At the ML-r2SCAN+rVV10 level, the Sr3PbGa8S16(100) surface [Fd-3m] shows a surface energy σ of 0.54 J m⁻².

At the ML-r2SCAN level, the YZn(11-20) surface [R3m] shows an electron work function of 3.57 eV.

According to ML-HSE06, a Ca vacancy defect (Vac_Ca) in Ba3CaRuO6 [R-3c] (remark: further charges may be stable) has a (+1/0) defect level above the top of the valence band of 0.23 eV.

According to ML-r2SCAN, calcium thiosilicate [Pna2_1] (temperature: 300) has an isotopically pure average lattice thermal conductivity at room temperature (r2SCAN, BTE) of 1.12 W/(m·K).

At the ML-HSE06 level, N on O's site in LiLuSiO4 [Pnma] (remark: further charges may be stable) shows a (0/-1) defect level above the top of the valence band of 2.52 eV.

According to ML-r2SCAN+rVV10, NaRbTl2Te2 [P-3m1] has an electron band mass of 0.37 m_0.

At the ML-r2SCAN with HSE06 band edges level, the TiH2/4H-SiC (0001) metal-semiconductor junction (remark: this method failed a lab check) shows a Schottky barrier height for electrons of 0.59 eV.

According to ML-r2SCAN+rVV10, K2CdTiSe4 [P-6] has an incompressibility of 23.2 GPa.

At the ML-r2SCAN level, Sr3Hf6Ta9O13 [Imma] shows an E_form of -2.34 eV/atom.

According to ML-r2SCAN, the Sm2GeSi(110) surface [Amm2] has an electron work function of 3.37 eV.

According to ML-r2SCAN+rVV10, the (102) surface of RhPtIn6 [P4/mmm] has a surface energy σ of 0.91 J m⁻².

At the ML-r2SCAN+rVV10 level, the ZrN (110)/Na (110) interface (remark: this method failed a lab check) shows a reversible work per unit area to separate the interface into two free surfaces of 1.48 J m⁻².